Surrogate-model predictions

zinc-blende SiGe (F-43m), nearest-neighbour configuration of interstitial Li and an empty Si lattice site, an ordered alloy
functional: estimated HSE06
binding energy with the Fermi level at mid-gap: 0.97 eV

zinc-blende GaSb (F-43m), Be on Ga's site next to Mg on Ga's site
functional: estimated HSE06
binding energy with the Fermi level at the conduction band's bottom: -0.21 eV

m-ZrO2, substitutional Al on the Zr site and the Cr_i defect side by side
functional: estimated HSE06
energy lowering upon pairing, Al_Zr(-1) + Cr_i(+2) → Al_Zr–Cr_i(+1): 1.36 eV

bixbyite In2O3 (Ia-3), Sc on the In site next to Zn in place of one In atom
functional: estimated HSE06
binding energy for Sc_In(0) + Zn_In(0) → Sc_In–Zn_In(0): 0.24 eV